compound & space group & system & theory & remark & result \\
\hline
MoBe$_{7}$Sr$_{3}$C$_{2}$N$_{6}$ & P3, #143 & - & ML-DFT (r2SCAN) & - & high-frequency relative permittivity 6.95 \\
glassy Ge$_{0.57}$Ta$_{0.38}$Al$_{0.05}$O$_{1.367}$N$_{0.532}$ & - & - & ML-DFT (r2SCAN) & a learned potential made the glass & energy of formation per atom -1.96 eV/atom \\
largely disordered Ti3Ni on amorphous Al2O3 & - & - & ML-DFT (r2SCAN) & a learned potential made the glass & work of separation W$_{sep}$ without relaxation 4.13 J/m^2 \\
Mg$_{2}$SiO$_{4}$ & Imma, #74 & - & ML-DFT (r2SCAN) & - & static dielectric constant κ 7.9 \\
CaFeB4 & Cmmm & - & ML-DFT (r2SCAN) & - & ħω_p 1.75 eV \\
LaVB4 & Pbam & (041) surface & ML-DFT (r2SCAN) & - & WF 3.33 eV \\
amorphous W59S22Ga19 oxide & - & - & ML-r²SCAN+rVV10 & a learned potential made the glass & density 4.68 g/cm^3 \\
Pt(111)/Ta-terminated Ta$_{2}$N(0001) interface & - & - & ML-r²SCAN+rVV10 & this method failed a lab check & separation work 6.21 J/m^2 \\
glassy Si$_{0.65}$La$_{0.25}$Al$_{0.1}$O$_{0.913}$N$_{0.608}$ & - & - & ML-DFT (r2SCAN) & a learned potential made the glass & energy of formation per atom -2.36 eV/atom \\
amorphous In57Ge23Si12Hf8 oxide & - & - & ML-r²SCAN+rVV10 & a learned potential made the glass & E 97 GPa \\
Si0.25Ge0.75/Al0.625Ga0.375As on GaAs0.5625P0.4375(110) & - & - & ML-HSE06 + spin-orbit coupling & this method failed a lab check & conduction-band edge of Al$_{0.625}$Ga$_{0.375}$As above that of Si$_{0.25}$Ge$_{0.75}$ 0.07 eV \\
ZrMn$_{3}$S$_{5}$ & C2/m, #12 & - & ML-hybrid DFT (HSE06) & - & high-frequency relative permittivity 8.0 \\
Nb$_{5}$BPt$_{4}$C & P321, #150 & (10$\bar{1}$1) face & ML-DFT (r2SCAN) & - & WF 4.19 eV \\
amorphous Nb59Zr23S18 oxide & - & - & ML-DFT (r2SCAN) & a learned potential made the glass & static relative permittivity 18.4 \\
Cd$_{2}$Eu & Imma, #74 & (1 0 1) face & ML-DFT (r2SCAN) & - & specific surface energy 0.72 J/m^2 \\
Tl(0001)/BaO-terminated BaSnO$_{3}$(001) interface & - & - & ML-r²SCAN+rVV10 & this method failed a lab check & separation work 0.52 J/m^2 \\
IrRhMoW & Pmmm, #47 & neutral missing rhodium atom, Rh-rich & ML-DFT (r2SCAN) & - & ΔE$_{f}$ 3.47 eV \\
KN$_{3}$(100) [I4/mcm] on a MgF$_{2}$(100) [P4$_{2}$/mnm] substrate, coincidence cell 2 & - & - & ML-r²SCAN+rVV10 & this method failed a lab check & ideal work of separation (W$_{sep}$) 0.57 J/m^2 \\
MgS & F$\bar{4}$3m, #216 & magnesium-on-sulfur antisite, in the growth that favours it most & ML-r²SCAN with HSE06 band edges & further charges may be stable & defect formation energy E^f for a mid-gap Fermi level 2.24 eV \\
BaSiF$_{6}$ & R$\bar{3}$m, #166 & - & ML-DFT (r2SCAN) & - & effective mass of holes 3.7 mₑ \\
MgAg(100) [Pm$\bar{3}$m] on a CaI$_{2}$(0001) [P$\bar{3}$m1] substrate & - & - & ML-r²SCAN+rVV10 with HSE06 band edges & this method failed a lab check & E$_{c}$ − E$_{F}$ at the interface 0.76 eV \\
SnZnO$_{3}$ & R3c, #161 & interstitial hydrogen & an ML model of the study of a defect (r²SCAN, against HSE06's band edges) & further charges may be stable & defect formation enthalpy at mid-gap E$_{F}$ under the growth conditions most favourable to the defect -0.40 eV \\
Pd$_{13}$Te$_{3}$(111) [Fd$\bar{3}$m] on a La$_{2}$TiO$_{5}$(100) [Pnma] substrate & - & - & ML-r²SCAN+rVV10 & this method failed a lab check & ideal work of separation (W$_{sep}$) 1.40 J/m^2 \\
Zn$_{3}$Nd$_{2}$Ge$_{6}$ & Cmcm, #63 & (0 0 1) face & ML-DFT (r2SCAN) & - & specific surface energy 0.86 J/m^2 \\
ZnO(10$\bar{1}$0) covered by Ca & - & - & ML-r²SCAN with HSE06 band edges & this method failed a lab check & E$_{c}$ − E$_{F}$ at the interface -0.21 eV \\
Ba8P4SF2 & I4/mmm & - & ML-hybrid DFT (HSE06) & - & estimated band gap 1.27 eV \\
crystalline Ta$_{3}$NbC$_{4}$ deposited on ZrO$_{2}$, with 7 interfacial O atoms per nm² & - & - & ML-DFT (r2SCAN) & a learned potential made the glass & work of separation W$_{sep}$ without relaxation 2.87 J/m^2 \\
glassy 71.8SiO$_{2}$-25.6MgO-2.6Al$_{2}$O$_{3}$ (mol%) & - & - & ML-DFT (r2SCAN) & a learned potential made the glass & energy of formation per atom -2.92 eV/atom \\
AuNiLaGe$_{2}$ & P4/nmm, #129 & neutral missing nickel atom, Ni-rich & ML-DFT (r2SCAN) & - & ΔE$_{f}$ 1.16 eV \\
SbSeI & Pnma, #62 & - & ML-r²SCAN and r²SCAN+rVV10 & - & static dielectric constant κ 56.2 \\
Ni$_{3}$Ta$_{2}$S$_{8}$ & Pbam, #55 & - & ML-DFT (r2SCAN) & - & effective mass of holes 2.10 mₑ \\
YPd5Ti & P4/mmm & - & ML-DFT (r2SCAN) & - & estimated band gap 0.00 eV \\